Every entry in this file is a machine-learned estimate of what the listed functional would return, not a calculated or measured result. Some random noise has been added.

The table lists the ML-estimated HSE06 neutral-pair binding energy (positive when the pair is more stable than its separate neutral parts) for Cl at a site normally held by P and a vacancy on the In sublattice on neighbouring sites in zinc-blende InP as 2.97 eV.
In ML-estimated r2SCAN, the interface segregation energy (lowest-energy interface site minus semiconductor bulk site) associated with an interstitial F atom where TaNi2Ga meets Si(110) (remark: an idealized interface) is -1.34 eV.
For a system consisting of Se substituting for Si directly beside a single Hf atom replacing Si in silicon (remark: all defects neutral), the ML-estimated HSE06 pairwise binding energy is 1.3 eV.
Using ML-estimated HSE06, we find that the neutral complex binding energy for a single S atom replacing P next to Be at a site normally held by Ga in GaP (F-43m) is about 2.43 eV.
The ML-estimated r2SCAN+rVV10 prediction for the relaxed separation work of the interface between Cr(110) and rock salt-type NbN(110) containing S at a coverage of 1/3 ML (remark: this method has passed no lab check, and failed one on pairs that react) is 1.77 J/m².
The ML-estimated HSE06 result for the defect-pair binding energy of LaAlO3 containing Ti at an interstitial site and Ge occupying one Al site as nearest neighbours (remark: all defects neutral) is 0.3 eV.
According to ML-estimated HSE06, the defect-pair binding energy for the 1NN complex of a single S atom replacing As with the F interstitial in zinc-blende AlAs (remark: all defects neutral) equals 2.50 eV.
Density functional theory with ML-estimated HSE06 puts the incremental binding energy (separate cluster and interstitial minus the combined complex, all neutral) for an extra Ru atom between lattice sites trapped by a vacancy with two S on neighbouring lattice sites in Ge (Fd-3m) at 2.64 eV.
In this work, the relaxed adhesion energy (work per area to split the interface, minimized over which surface keeps the impurity) for rock salt-type MgO(110) covered first with 5.4e14 atoms/cm² of Ti and then with Cr(110) (remark: this method failed a lab check: a work of adhesion's change between two substrates) at the ML-estimated r2SCAN+rVV10 level is 3.19 J/m².
Modelling the Na interstitial placed at the Y (hcp)-on-Si(111) interface (remark: an idealized interface) with ML-estimated r2SCAN, one finds that the interfacial segregation energy is -0.08 eV.
The ML-estimated HSE06 data give the association energy (energy released on pairing, with all species neutral) for substitutional Pd next to the H_i defect in Ge as 1.6 eV.
The short answer is that the ML-estimated r2SCAN interface segregation energy (lowest-energy interface site minus semiconductor bulk site) for the C-on-Ge substitution at the plane of contact between Hf3Ge2 and Ge(110) (remark: an idealized interface) is -1.8 eV.
